compound & space group & functional & remark & estimated Eg [eV] \\
\hline
tetragonal LaBi2O4Se & P4/mmm, #123 & ML-HSE06 & - & 0.00 \\
orthorhombic CdInSbTe & Pmn2_1, #31 & ML-HSE06 & - & 0.85 \\
tetragonal K3GeF7 & P4_2/mmc, #131 & ML-HSE06 & - & 7.44 \\
orthorhombic SrCa5SiNi3O12 & Pmm2, #25 & ML-HSE06 & - & 0.05 \\
orthorhombic Ho2TeSe2 & Fddd, #70 & ML-HSE06 & 4f levels left out & 1.62 \\
orthorhombic ZrBi3P5W4S16 & I222, #23 & ML-GW (G₀W₀@r²SCAN) & - & 1.77 \\
tetragonal MgVSiO4 & P4_122, #91 & ML-HSE06 & - & 3.83 \\
hexagonal LaAg3(TiN)6·3H2O & P6_3/mcm, #193 & ML-HSE06 & - & 1.28 \\
trigonal Rb2Li6Y3TlCl18 & P3_1, #144 & ML-HSE06 & - & 5.50 \\
ZnI & F-43m & ML-DD-r²SCANH with spin-orbit coupling & - & 3.47 \\
tetragonal Zn7TlAlSi7As16 & P-4, #81 & ML-HSE06 & - & 1.53 \\
monoclinic K4Ti4OI12 & Cm, #8 & ML-HSE06 & - & 1.68 \\
rhombohedral TmInSiS & R-3m, #166 & ML-HSE06 & 4f levels left out & 0.26 \\
monoclinic AsCrS3 & P2_1/c, #14 & ML-HSE06+D3 & - & 1.76 \\
triclinic Ge8H34Co4N4O18P6 & P-1, #2 & ML-HSE06 & - & 4.19 \\
monoclinic C2H12CuN8O8 & C2/c, #15 & ML-HSE06 & - & 3.79 \\